TbAl2Ge2 (P-3m1)
functional: ML-r2SCAN
reflectance (633 nm): 44.4 %

Au7Sn2Mg5Ca (Imm2, orthorhombic)
functional: ML-r2SCAN
reflectance (633 nm): 70.6 %

Al3Rh2Sr (Cmcm, orthorhombic)
functional: ML-r2SCAN
reflectance (633 nm): 58.0 %

BiAu7 (C2/m, monoclinic)
functional: ML-r2SCAN
reflectance (633 nm): 71.9 %

ScPt4Si2 (P42/mnm)
functional: ML-r2SCAN
reflectance (633 nm): 53.7 %

Ni3RuSi4 (Pm)
functional: ML-r2SCAN
reflectance (633 nm): 48.2 %

Pt7Ir14Zr4Hf2 (P-31m, trigonal)
functional: ML-r2SCAN
reflectance (633 nm): 56.9 %

Pt2MgSr (P4/mmm, tetragonal)
functional: ML-r2SCAN
reflectance (633 nm): 64.6 %

Li2Au5Al (Pbam)
functional: ML-r2SCAN
reflectance (633 nm): 78.5 %

PtBiNi6Sc2Mg (P-1, triclinic)
functional: ML-r2SCAN
reflectance (633 nm): 59.1 %

Ni2ReGe2N (R-3c, rhombohedral)
functional: ML-r2SCAN
reflectance (633 nm): 52.7 %

Au5PtPd6Cu4Zn5 (Imma, orthorhombic)
functional: ML-r2SCAN
reflectance (633 nm): 64.2 %

Sn7Mn4Sr3 (C2/m, monoclinic)
functional: ML-r2SCAN
reflectance (633 nm): 55.7 %

Sn2In2Os3 (C2/m, monoclinic)
functional: ML-r2SCAN
reflectance (633 nm): 47.0 %

RuNi2Al (F-43m, cubic)
functional: ML-r2SCAN
reflectance (633 nm): 59.6 %

Ca2GeAl (Fm-3m, cubic)
functional: ML-r2SCAN
reflectance (633 nm): 56.8 %